Machine-learning estimates for real and hypothetical materials (not calculations).

Calculations on an Y3Si5/3C-SiC(001) Schottky contact with ML-r²SCAN with HSE06 band edges (remark: this method failed a lab check) yield an n-type SBH of 0.22 eV. With ML-r²SCAN with HSE06 band edges, we obtain for an Au2Bi/F-terminated diamond(110) Schottky contact (remark: this method failed a lab check) an n-type SBH of 0.82 eV.